| Formula | Functional | Valence offset (film less substrate) [eV] |
|---|---|---|
| TiS3 (001) covered by Bi2OS2 (001) | ML-r²SCAN+rVV10 with HSE06 band edges | 0.32 |
| Pm-3m BaZrO3(100) on Pm-3m PbTiO3(100) | ML-r²SCAN+rVV10 with HSE06 band edges | -0.91 |
| NaInSe2 (10-11) covered by Ba2ZnSb2 (010) | ML-r²SCAN+rVV10 with HSE06 band edges | 1.78 |
| SrS (100) covered by CaCd2As2 (10-11) | ML-r²SCAN+rVV10 with HSE06 band edges | 2.04 |
| CsCuO (010) covered by La2O2Te (102), lattice match 4 | ML-r²SCAN+rVV10 with HSE06 band edges | 1.01 |
| AlGaN2 (100) [wurtzite (11-20)] covered by Ag4SiO4 (110) | ML-r²SCAN+rVV10 with HSE06 band edges | 0.05 |
| CuInS2 (101) covered by cubic GaN (110), lattice match 2 | ML-r²SCAN+rVV10 with HSE06 band edges | -1.15 |
| Ca4P2O (110) covered by SrS2 (112) | ML-r²SCAN+rVV10 with HSE06 band edges | -0.55 |
| BaMoO4 (112) covered by As2Te3 (001) | ML-r²SCAN+rVV10 with HSE06 band edges | 3.34 |
| InP (110) covered by Mg3Nb6O11 (01-12) | ML-r²SCAN+rVV10 with HSE06 band edges | 0.62 |
| CuInS2 (110) covered by LaCuSSe (102) [P4/nmm] | ML-r²SCAN+rVV10 with HSE06 band edges | 0.16 |
| Fm-3m PbF2(110) on F-43m SnGe(110) | ML-r²SCAN+rVV10 with HSE06 band edges | -3.73 |